zirconium tetrafluoride in P2$_{1}$/c, yttrium-for-zirconium substitution, growth conditions giving the lowest defect formation energy by ML-r2SCAN with HSE06 band edges (remark: further charges may be stable) => defect formation enthalpy with the Fermi energy at midgap -0.46 eV